# Properties predicted by machine learning for real and hypothetical materials

According to ML-DFT-r2SCAN, a (2 2 1) slab of Al₅C₃ (space group Cmmm) has an E_ad of O using r²SCAN of -2.44 eV. At the ML model of the study of adsorption in HSE06+D4 (starting from r2SCAN's structures) level, a (101̄4) slab of Ge₂Co₃In (space group P3̄m1) shows a H adsorption energy (HSE06+D4) of -0.54 eV. According to an ML model of the study of adsorption in HSE06+D4 (starting from r2SCAN+rVV10's structures), a (0 0 1) slab of Sr₉La₂Y₄Pt₃Au₆ (space group P2₁/m) has an E_ads of CO (HSE06+D4) of -1.49 eV. According to ML-RPBE, the (0001) surface of K3LiU3S8 (space group R-3m) has an adsorption energy of atomic hydrogen at the GGA-RPBE level of 0.39 eV. According to an ML model of the study of adsorption in HSE06+D4 (starting from r2SCAN+rVV10's structures), a (1 1 0) slab of Cu₂HgSnTe₄ (space group I4̄) has a S adsorption energy (HSE06+D4) of 0.05 eV. At the ML-RPBE level, the (112) surface of YNiO3 (space group Pnma) shows an adsorption energy of atomic chlorine at the GGA-RPBE level of -0.04 eV. According to an ML model of the study of adsorption in HSE06+D4 (starting from r2SCAN's structures), a (213̄0) slab of PtFe₄ (space group P3̄) has an O adsorption energy (HSE06+D4) of -0.96 eV. At the ML-RPBE level, a (0 1 0) slab of Li₆Co₆Si₅ (space group C2/m) shows an adsorption energy of atomic hydrogen at the GGA-RPBE level of -0.63 eV. At the ML-RPBE level, a (0001) slab of Rh₁₂Au₆Sn (space group R3̄) shows a RPBE E_ad(OH) of 1.11 eV. According to an ML model of the study of adsorption in HSE06 (starting from r2SCAN's structures), a (1 1 0) slab of Gd₇Al₆CdCo₃Rh (space group Cmcm) has an OH adsorption energy (HSE06) of -2.00 eV. According to an ML model of the study of adsorption in HSE06 (starting from r2SCAN's structures), a (101̄3) slab of Y₂ReO₅ (space group P6₃/mmc) has a DFT-HSE06 adsorption energy of atomic chlorine of -1.62 eV. According to ML-RPBE, the (110) surface of PtZn (space group Pm-3m) has an adsorption energy of atomic hydrogen at the GGA-RPBE level of -0.28 eV. At the ML-RPBE level, a (2 1 1) slab of BaCr₂Mn₂BAs₄ (space group Immm) shows a RPBE E_ad(OH) of -0.77 eV. At the ML model of the study of adsorption in HSE06 (starting from r2SCAN's structures) level, the (01-2) surface of Ta3TiSnW (space group P1) shows a H₂O adsorption energy (HSE06) of -0.98 eV. At the ML model of the study of adsorption in HSE06+D4 (starting from r2SCAN's structures) level, a (2 0 1) slab of Lu₂Ge₂Bi (space group P4/mbm) shows an E_ads of NH₃ (HSE06+D4) of -1.15 eV. According to ML-RPBE, a (0 0 1) slab of CuCrRhSe₄ (space group Imma) has an adsorption energy of atomic oxygen at the GGA-RPBE level of 1.20 eV. At the ML-RPBE level, a (101̄0) slab of Mg₆CdSb (space group P6̄m2) shows a RPBE E_ad(OH) of -1.36 eV. At the ML-DFT-r2SCAN level, the (100) surface of V6PtGa (space group Pm-3) shows an E_ad of O using r²SCAN of -2.93 eV. According to ML-RPBE, a (1 2 1) slab of La₂GaGe₂ (space group Immm) has a RPBE E_ad(OH) of -1.37 eV. At the ML model of the study of adsorption in HSE06+D4 (starting from r2SCAN's structures) level, a (1 1 0) slab of CoGaSn (space group C2/m) shows an O adsorption energy (HSE06+D4) of 0.30 eV. According to ML-DFT-r2SCAN, a (0001) slab of Ti₅Sn₃As (space group P6₃/mcm) has an E_ad of F using r²SCAN of -2.78 eV. According to ML-DFT-r2SCAN, the (0001) surface of ReOsGaGe2 (space group R-3m) has an E_ads of CO (r2SCAN) of -1.75 eV. According to ML-RPBE, a (101̄2) slab of Sc₄Ir₂Si (space group P6₃/mcm) has an adsorption energy of atomic oxygen at the GGA-RPBE level of -2.57 eV. According to ML-RPBE, a (2 1 0) slab of Mg₂Pt₂Zn (space group P4/mbm) has an adsorption energy of atomic oxygen at the GGA-RPBE level of -0.22 eV.